Surrogate-model predictions

* zinc-blende InP, Te atom occupying a P site beside B substituting for In: ML-predicted HSE06 binding energy, neutral complex from neutral partners 0.25 eV
* GeO2, Nb on interstitial sites, q = +5, rutile: ML-estimated r2SCAN long-range migration barrier 1.57 eV